Estimates for ideal, clean interfaces

Crystal, Method, Remark, Work per unit area to separate the interface into two free surfaces [J m⁻²]
hexagonal Ru(0001)/hexagonal LaCu2(0001), ML-r²SCAN+rVV10, -, 3.64
rhombohedral Cs2O(0001)/cubic GaSb(111)A, ML-r²SCAN+rVV10, -, 0.37
hexagonal VP(10-10)/hexagonal Mg(10-10), ML-r²SCAN+rVV10, -, 1.67
cubic LaB6(111)/hexagonal LaCu2(0001), ML-r²SCAN+rVV10, -, 2.09
Pnma Ni2Si(001) on Cmcm YGe(010), ML-r²SCAN+rVV10, -, 2.95
P63/mmc Zr(10-10) on P6/mmm YCu5(10-10), ML-r²SCAN+rVV10, -, 3.57
P63/mcm Ta5N6(0001) on Fm-3m NaI(110), ML-r²SCAN+rVV10, this method failed a lab check: work of separation, 0.95
Fm-3m HfB12(110) on Fd-3m YNi2(110), ML-r²SCAN+rVV10, -, 4.96
cubic LaMg2(100)/tetragonal Cu2CdSiTe4(001), ML-r²SCAN+rVV10, this method failed a lab check: work of separation, 2.14
cubic LaSe(100)/cubic TiN(100), ML-r²SCAN+rVV10, -, 1.08
cubic Nb3Sn(110)/tetragonal W2B(101), ML-r²SCAN+rVV10, -, 5.98
I-42d AgInS2(110) on P4mm BaTiO3(110), ML-r²SCAN+rVV10, -, 1.16